Surrogate-model predictions

Task: estimate the estimated r2SCAN+rVV10 result for half-Heusler LiZnP(110)/tetragonal MnF₂(100).
Answer: ideal work of separation 0.8 J m-2

Task: estimate the estimated r2SCAN+rVV10 result for hexagonal NbN(10-10)/orthorhombic PbO(100) (remark: this method failed a lab check: work of separation).
Answer: ideal work of separation 0.5 J m-2

Q: What does estimated r2SCAN+rVV10 give for tetragonal V₃B₂(201)/tetragonal NbP(101)?
A: The ideal work of separation is 4.3 J m-2.

Q: What does estimated r2SCAN+rVV10 give for I41/amd YSi2(001) on P4/nmm PrOI(001) (remark: this method failed a lab check: work of separation)?
A: The ideal work of separation is 0.3 J m-2.

Q: What does estimated r2SCAN+rVV10 give for rutile RuO₂(100)/orthorhombic Mo₂C(101)?
A: The ideal work of separation is 3.7 J m-2.

Task: estimate the estimated r2SCAN+rVV10 result for P63/mmc Sc2O2S(0001) on Fdd2 Ba3P4(100).
Answer: ideal work of separation 0.8 J m-2

Task: estimate the estimated r2SCAN+rVV10 result for bcc Cs(111)/cubic CuI(111)A (remark: this method failed a lab check: work of separation).
Answer: ideal work of separation 0.9 J m-2

Task: estimate the estimated r2SCAN+rVV10 result for tetragonal Ni₃P(100)/cubic NaBr(110) (remark: this method failed a lab check: work of separation).
Answer: ideal work of separation 0.6 J m-2

Q: What does estimated r2SCAN+rVV10 give for fcc Pb(100)/tetragonal CoGa₃(100)?
A: The ideal work of separation is 1.2 J m-2.

Q: What does estimated r2SCAN+rVV10 give for cubic K₂PdCl₆(111)/tetragonal MgF₂(110)?
A: The ideal work of separation is 0.3 J m-2.

Task: estimate the estimated r2SCAN+rVV10 result for orthorhombic RuB₂(110)/tetragonal ZnGa₂S₄(100) (remark: this method failed a lab check: work of separation).
Answer: ideal work of separation 1.1 J m-2

Task: estimate the estimated r2SCAN+rVV10 result for D03 Fe₃Si(110)/cubic HfW₂(100).
Answer: ideal work of separation 4.3 J m-2

Q: What does estimated r2SCAN+rVV10 give for cubic LaTe(100)/tetragonal CoPt(101)?
A: The ideal work of separation is 2.4 J m-2.

Q: What does estimated r2SCAN+rVV10 give for cubic YB₆(110)/monoclinic HgCdO₂(11-1) (remark: this method failed a lab check: work of separation)?
A: The ideal work of separation is 2.2 J m-2.

Task: estimate the estimated r2SCAN+rVV10 result for tetragonal Ta₂Ni(110)/hexagonal CdSe(10-10) (remark: this method failed a lab check: work of separation).
Answer: ideal work of separation 2.4 J m-2

Task: estimate the estimated r2SCAN+rVV10 result for P63/mmc Ru(0001) on Fm-3m NaBr(110) (remark: this method failed a lab check: work of separation).
Answer: ideal work of separation 0.7 J m-2

Q: What does estimated r2SCAN+rVV10 give for B₂₇-TiB(001)/cubic RuAl(100)?
A: The ideal work of separation is 7.8 J m-2.

Q: What does estimated r2SCAN+rVV10 give for P42/mnm MoO2(101) on F-43m AlP(110) (remark: this method failed a lab check: work of separation)?
A: The ideal work of separation is 1.3 J m-2.

Q: What does estimated r2SCAN+rVV10 give for B-terminated TaB₂(0001) (aluminium diboride structure) covered by CuAu(101) (remark: this method has passed no lab check, and failed one on pairs that react)?
A: The ideal work of separation is 2.5 J m-2.

Q: What does estimated r2SCAN+rVV10 give for C2/m Al2O3(100) on I4/mmm Ba2SnO4(001)?
A: The ideal work of separation is 0.7 J m-2.

Task: estimate the estimated r2SCAN+rVV10 result for cubic SrTl(111)/palmierite-type Ba₃V₂O₈(0001) (remark: this method failed a lab check: work of separation).
Answer: ideal work of separation 1.2 J m-2

Q: What does estimated r2SCAN+rVV10 give for cubic Ca(100)/tetragonal NbPd₃(112)?
A: The ideal work of separation is 2.3 J m-2.

Task: estimate the estimated r2SCAN+rVV10 result for bcc Nb(111)/hexagonal Ti₂AlC(0001).
Answer: ideal work of separation 3.8 J m-2

Q: What does estimated r2SCAN+rVV10 give for monoclinic CoGe(100)/rhombohedral SbI₃(10-11) (remark: this method failed a lab check: work of separation)?
A: The ideal work of separation is 0.9 J m-2.

Q: What does estimated r2SCAN+rVV10 give for Fm-3m Co(111) on Pm-3m TaIr3(110)?
A: The ideal work of separation is 4.4 J m-2.

Q: What does estimated r2SCAN+rVV10 give for Fm-3m LaSe(100) on R3m ZrCl2(0001) (remark: this method failed a lab check: work of separation)?
A: The ideal work of separation is 0.3 J m-2.

Q: What does estimated r2SCAN+rVV10 give for cubic Ca(100)/orthorhombic BiInO₃(100) (remark: this method failed a lab check: work of separation)?
A: The ideal work of separation is 2.5 J m-2.

Q: What does estimated r2SCAN+rVV10 give for Fd-3m ZnAl2O4(110) on Pnma CaSnO3(001)?
A: The ideal work of separation is 2.9 J m-2.

Task: estimate the estimated r2SCAN+rVV10 result for Fm-3m Rb2SnCl6(111) on P-62m CaAgAs(0001).
Answer: ideal work of separation 0.9 J m-2

Q: What does estimated r2SCAN+rVV10 give for trigonal Ta₂C(01-11)/orthorhombic IrSi(011)?
A: The ideal work of separation is 3.6 J m-2.

Q: What does estimated r2SCAN+rVV10 give for Cmcm LaRh(010) on Fdd2 Y3Ge5(011)?
A: The ideal work of separation is 2.2 J m-2.

Task: estimate the estimated r2SCAN+rVV10 result for P63/m Ti3Se4(11-20) on Pnma PtSi(101).
Answer: ideal work of separation 1 J m-2